Machine-learning estimates, not calculations

compound & case & functional & migration barrier [eV] \\
\hline
α-quartz GeO$_2$ & diffusion of the C$_\text{O}$-V$_\text{O}$ complex, net charge 0 & surrogate r²SCAN & 3.02 \\
polar orthorhombic HfO$_2$ & interstitial palladium diffusion, net charge 0 & ML-predicted HSE & 1.21 \\
diamond-cubic Si & interstitial strontium diffusion, doubly positive & ML-r²SCAN & 1.66 \\
zircon-type ZrSiO$_4$ & interstitial calcium diffusion, doubly positive & ML-r²SCAN & 0.22 \\